ML-r²SCAN gives Y2FeCo3 [P4_332] (remark: without LO-TO splitting) a highest Γ-point phonon frequency of 270 1/cm.
ML-r2SCAN+rVV10 with HSE06 band edges gives Pnma ZrGe(110) on P63/mmc SrIn2P2(0001) (remark: this method failed a lab check) an n-type barrier height of 0.87 eV.
ML-r2SCAN with HSE06 band edges predicts that Cu vacancy in Ba3SrCu2Ag2P4 [P-4n2] (in the growth that favours it most) (remark: further charges may be stable) has an energy of defect formation with the Fermi level at the gap centre of 0.00 eV.
ML-HSE gives ZrMgPN [R-3m] an estimated electronic band gap of 0.36 eV.
ML-r2SCAN+rVV10 gives glassy Si0.65Al0.2La0.15O0.68N0.76 (remark: a learned potential made the glass) a per-atom formation energy of -2.10 eV per atom.
ML-r²SCAN gives NbV4B2 [Cmmm] a G of 137 GPa.
ML-r²SCAN predicts that Na2Al4O7 [P-3] has a m_h* of 3.18 mₑ.
ML-r2SCAN+rVV10 predicts that Re(0001) on SrO(110) (rock salt structure) (remark: this method failed a lab check) has an interface separation energy of 1.50 J/m^2.